{"compound": "RaCa3IrO6", "space_group": "C2, #5", "method": "ML-r²SCAN", "magnetic moment [μB/atom]": 0.043}
{"compound": "Mo9W4C", "space_group": "P6_3/mmc, #194", "method": "ML-LDA", "magnetic moment [μB/atom]": 0.000}
{"compound": "Fr2LiDyI4Cl2", "space_group": "Fm-3m, #225", "method": "ML-r2SCAN+rVV10", "remark": "4f moments left out", "magnetic moment [μB/atom]": 0.000}
{"compound": "La2InS3", "space_group": "Cmc2_1, #36", "method": "ML-r²SCAN", "magnetic moment [μB/atom]": 0.000}
{"compound": "Ba4Au2Bi5", "space_group": "P2/m", "method": "ML-r2SCAN+rVV10", "magnetic moment [μB/atom]": 0.000}
{"compound": "Os3V3Si2", "space_group": "R32", "method": "ML-r²SCAN", "magnetic moment [μB/atom]": 0.010}
{"compound": "AgYAu23As7Te32", "space_group": "P-1, #2", "method": "ML-r2SCANh", "magnetic moment [μB/atom]": 0.000}
{"compound": "SiZr7O16", "space_group": "P1, #1", "method": "ML-r²SCAN", "magnetic moment [μB/atom]": 0.000}
{"compound": "CdIn2SiN4", "space_group": "I-4, #82", "method": "ML-r2SCAN+rVV10", "magnetic moment [μB/atom]": 0.000}
{"compound": "SrMgCl4", "space_group": "P2/c, #13", "method": "ML-r²SCAN", "magnetic moment [μB/atom]": 0.000}
{"compound": "CuHgS2", "space_group": "P-4m2, #115", "method": "ML-r²SCAN", "magnetic moment [μB/atom]": 0.000}
{"compound": "LaBi2O4I", "space_group": "R3m, #160", "method": "ML-r²SCAN", "magnetic moment [μB/atom]": 0.000}